# Values estimated by a neural network

| crystal | space group | functional | mean sound velocity v_m [km/s] |
|---|---|---|---|
| LiNbF6 | P-31c | ML-r2SCAN | 2.43 |
| TbTc6Sn6 | Cm | ML-r2SCAN | 3.02 |
| Dy2PaBeIrRu2 | P-1 | ML-r2SCAN | 1.99 |
| La2Pt6Mn3 | P-62m | ML-r2SCAN | 2.04 |